# Neural-network predictions (not simulated directly)

[ML-r2SCAN] UFe2CuAs2Pd8 [Pnma, #62]: maximum magnetic moment on an individual atom = 3.40 μB
[ML-r2SCAN] ZrCe2N3 [P-3m1, #164]: maximum magnetic moment on an individual atom = 0.55 μB
[ML-r2SCAN+rVV10] NiCsSe2 [P6222, #180]: maximum magnetic moment on an individual atom = 0.69 μB
[ML-r2SCAN+U] KCoSe2O8 [P-1, #2]: maximum magnetic moment on an individual atom = 3.09 μB